Estimated by a model fitted to DFT

{"formula": "Fm-3m Ac(100) on I-4 Zr3Te(100)", "xc": "ML-predicted r²SCAN+rVV10", "work of separation (WoS) [J m⁻²]": 2.16}
{"formula": "Fd-3m YRh2(111) on top of R-3m Ba2PCl(01-12)", "xc": "ML-predicted r²SCAN+rVV10", "remark": "this method failed a lab check: work of separation", "work of separation (WoS) [J m⁻²]": 1.84}
{"formula": "Pnma Co2Si(001) on top of I4_1md TaP(103)", "xc": "ML-predicted r²SCAN+rVV10", "work of separation (WoS) [J m⁻²]": 3.24}
{"formula": "Fm-3m TiC(100) on top of I4/mmm Mn2Au(001)", "xc": "ML-predicted r²SCAN+rVV10", "work of separation (WoS) [J m⁻²]": 2.65}
{"formula": "Fm-3m ThN(100) on top of Fm-3m NdTe(100)", "xc": "ML-predicted r²SCAN+rVV10", "work of separation (WoS) [J m⁻²]": 1.14}
{"formula": "Fm-3m La(100) on top of Fd-3m HfW2(110)", "xc": "ML-predicted r²SCAN+rVV10", "work of separation (WoS) [J m⁻²]": 3.33}
{"formula": "Pm-3m YbIn(100) on top of Pnma Pd3B(001)", "xc": "ML-predicted r²SCAN+rVV10", "work of separation (WoS) [J m⁻²]": 2.91}
{"formula": "P21/c Pd7Se2(001) on P-62m Pt2Ge(10-10)", "xc": "ML-predicted r²SCAN+rVV10", "work of separation (WoS) [J m⁻²]": 2.62}
{"formula": "I-42d CuGaSe2(110) on top of F-43m ScAuSn(110)", "xc": "ML-predicted r²SCAN+rVV10", "work of separation (WoS) [J m⁻²]": 1.28}
{"formula": "P42/mnm MoO2(101) on Fd-3m HfW2(110)", "xc": "ML-predicted r²SCAN+rVV10", "work of separation (WoS) [J m⁻²]": 4.1}
{"formula": "Cmcm ScSi(010) on top of Fd-3m NdMg2(111)", "xc": "ML-predicted r²SCAN+rVV10", "work of separation (WoS) [J m⁻²]": 1.77}
{"formula": "Pnma ZrPtGe(001) on top of P-6m2 TaN(10-10)", "xc": "ML-predicted r²SCAN+rVV10", "work of separation (WoS) [J m⁻²]": 1.91}